Values estimated by a neural network.

an ML model of a learned potential run on amorphous Ge–Se–S (16 at.% Ge, 49 at.% Se and 35 at.% S) finished: density = 3.26 g/cm³
an ML model of a learned potential run on amorphous Ge–Si–Se (14 at.% Ge, 21 at.% Si and 65 at.% Se) finished: density = 3.38 g/cm³
an ML model of a learned potential run on amorphous Al95Ti5 oxynitride with 12% N finished: density = 2.99 g/cm³
an ML model of a learned potential run on amorphous Sc-Ti-O-N (cation ratio Sc:Ti = 57:43, N/(N+O) = 0.11) finished: density = 4.15 g/cm³
an ML model of a learned potential run on amorphous TaAlSiOx (Ta:Al:Si = 58:31:11) finished: density = 5.36 g/cm³
an ML model of a learned potential run on amorphous Sb49Mg43Sr8 oxynitride with 11% N finished: density = 4.35 g/cm³
an ML model of a learned potential run on amorphous As–S (57 at.% As and 43 at.% S) finished: density = 3.40 g/cm³
an ML model of a learned potential run on amorphous LaAlSiTaOx (La:Al:Si:Ta = 46:29:14:11) finished: density = 5.27 g/cm³
an ML model of a learned potential run on amorphous SiYOx (Si:Y = 87:13) finished: density = 2.52 g/cm³
an ML model of a learned potential run on amorphous SiLaSrOx (Si:La:Sr = 56:30:14) finished: density = 3.98 g/cm³
an ML model of a learned potential run on amorphous Ge–As–Te–Se (24 at.% Ge, 17 at.% As, 25 at.% Te and 34 at.% Se) finished: density = 4.63 g/cm³
an ML model of a learned potential run on amorphous Ge29Ga9S30Te32 finished: density = 4.39 g/cm³